Estimated by a model fitted to DFT

According to surrogate r2SCAN+rVV10, Ag(111)/B-terminated MgB₂(101̄4) (remark: this method has passed no lab check, and failed one on pairs that react) has a work of separation of 1.77 J/m².